Rough figures, taken from calculations and perturbed at random

formula  space group  system  method  remark  result
zinc-blende GaAs  F-43m  C on the As site paired with Cu at a Ga site  approximate HSE06  C_As–Cu_Ga(0) may not be converged  0/-1 level relative to the VBM -0.07 eV
cubic BN  -  substitutional C on the B sublattice next to a N vacancy  approximate HSE06  C_B–v_N can rearrange into a lower defect; v_N can rearrange into a lower defect  binding energy (positive if they attract) (Fermi level at mid-gap) 0.31 eV
wurtzite AlN  -  zinc atom occupying an aluminum site beside silicon replacing an aluminum atom  approximate HSE06  -  pair binding energy for a Fermi level at the valence band's top -0.15 eV
bixbyite Y2O3  -  Al on Y's site next to N on O's site  approximate HSE06  -  E_B (neutral) 0.24 eV
rock-salt ZrN  -  C(i)  approximate r2SCAN  -  migration barrier (in all three dimensions) 2.21 eV
litharge-type SnO  -  In on Sn's site next to N on O's site  approximate HSE06  -  binding energy (positive if they attract) (In_Sn(-1) + N_O(-1) + h⁺ → In_Sn–N_O(-1)) 0.01 eV
HfO2  Pca21  Sr substituting for Hf directly beside Ta occupying one Hf site  approximate HSE06  -  transition level above valence band (-1/-2) 4.97 eV
theta-Al2O3  C2/m  vacancy on the Al site  approximate HSE06  -  depth of the -1/-2 level below the CBM 4.91 eV
zinc-blende AlAs  F-43m  substitutional Be on the Al site in the first coordination shell of Be on the Al sublattice  approximate HSE06  -  pair binding energy at total charge -1 0.25 eV
zinc-blende CdTe  -  V_Cd defect with the V_Cd defect as its nearest neighbour  approximate HSE06  v_Cd–v_Cd(0) can rearrange into a lower defect; the host may rearrange around v_Cd–v_Cd(0); v_Cd–v_Cd can rearrange into a lower defect  0/-2 ionization level above the VBM 0.57 eV
zinc-blende InP  -  Ni on interstitial sites carrying total charge +1, unpaired electrons: 1  approximate r2SCAN  -  rate-limiting migration barrier (in all three dimensions) 0.67 eV
hexagonal La2O3  -  complex of the Sr_La substitutional defect and the V_O defect at nearest-neighbour separation  approximate HSE06  -  E(+1/0) − E_VBM 4.01 eV
monoclinic ZrO2  -  substitutional F on the O site and Sr occupying one Zr site side by side  approximate HSE06  the host may rearrange around F_O–Sr_Zr(+2); the host may rearrange around Sr_Zr(0)  binding energy of the pair in charge state +2 0.87 eV
beta-Si3N4  P63/m  B on Si's site next to C on N's site  approximate HSE06  -  thermodynamic +2/+1 level above the valence band 0.3 eV
wurtzite GaN  -  Ge_Ga-F_i complex  approximate HSE06  F_i can rearrange into a lower defect  neutral-state association energy 2.62 eV
β-Ga2O3  -  single N atom replacing O and substitutional Hf on the Ga site on neighbouring sites  approximate HSE06  -  charge transition level (+3/+2) below the conduction band minimum 3.48 eV
bixbyite In2O3  -  Zn occupying one In site adjacent to C at a site normally held by O  approximate HSE06  C_O–Zn_In(+5) may not be converged; C_O(+6) may not be converged  binding energy (attraction positive) for C_O(+6) + Zn_In(-1) → C_O–Zn_In(+5) 3.89 eV
hexagonal GeO2  -  O monovacancy as a nearest neighbour of the V_O defect  approximate HSE06  v_O–v_O(+2) may not be converged  defect-pair binding energy for v_O(0) + v_O(+2) → v_O–v_O(+2) 0.63 eV
HfZrO4  Pc  complex of substitutional Si on the Hf sublattice and Si at a Hf site, an ordered alloy  approximate HSE06  -  pair binding energy at total charge +1 0.89 eV
MoS2  P63/mmc  W in interstitial configuration in the 0 charge state, bulk 2H, unpaired electrons: 2  approximate r2SCAN  r2SCAN's barrier changed by +0.12 eV from the smaller supercell to the larger, so it may not be converged in the cell's size; In r2SCAN a form with the displaced host atom further from the guest, or the host further rearranged, lies up to 0.1 eV below the lowest compact form  migration enthalpy (within the (0 0 1) plane) 1.25 eV
Si2N2O  Cmc21  O at a site normally held by N paired with a vacant Si site at nearest-neighbour distance  approximate HSE06  O_N–v_Si can rearrange into a lower defect; v_Si can rearrange into a lower defect  energy gain upon O_N(+1) + v_Si(0) → O_N–v_Si(+1) 1.54 eV
C-type Sc2O3  -  N on O's site next to a vacancy of Sc  approximate HSE06  -  fixed-charge binding energy (q = +4) 4.28 eV
3C-SiC  -  1NN complex of substitutional Al on the Si site with one C atom in place of a host Si atom  approximate HSE06  Al_Si(0) may not be converged  binding energy of the pair in charge state +1 -0.09 eV
diamond-cubic Ge  -  N_Ge-P_Ge pair  approximate HSE06  -  binding energy with the Fermi level at the conduction band's bottom 1.18 eV
zinc-blende SiGe  -  B on Ge's site next to P on Ge's site, an ordered alloy  approximate HSE06  -  binding energy (positive if they attract) (Fermi level at mid-gap) 0.14 eV
silicon  -  1NN complex of Sn substituting for Si with Te substituting for Si  approximate HSE06  -  complex binding energy with E_F at the conduction band's bottom 0.21 eV
YOF  R-3m  diffusing Pd interstitials carrying total charge 0, rhombohedral  approximate r2SCAN  -  migration barrier (within the (0 0 1) plane) 1.58 eV
rutile SnO2  -  In_Sn-In_Sn complex  approximate HSE06  -  energy of the +1/0 transition above the valence band top 0.02 eV
crystalline InGaZnO4, with Ga and Zn ordered in rows  -  Al_int in charge state +3  approximate r2SCAN  r2SCAN's barrier changed by +0.46 eV from the smaller supercell to the larger, so it may not be converged in the cell's size; In r2SCAN a form with the displaced host atom further from the guest, or the host further rearranged, lies up to 0.2 eV below the lowest compact form  migration energy (along [0 1 0]) 1.88 eV
SiO2  -  -1 state of interstitial As atoms, α-quartz  approximate r2SCAN  -  rate-limiting migration barrier (along [0 0 1]) 0.55 eV
anatase TiO2  I41/amd  N substituting for O directly beside N at a site normally held by O  approximate HSE06  N_O–N_O(+6) may not be converged; a level of N_O–N_O may be missing  transition level above valence band (+6/+4) 0.91 eV
periclase (MgO)  -  H at an interstitial site paired with H at an interstitial site at nearest-neighbour distance  approximate HSE06  -  pair binding energy for a Fermi level at the conduction band's bottom -0.21 eV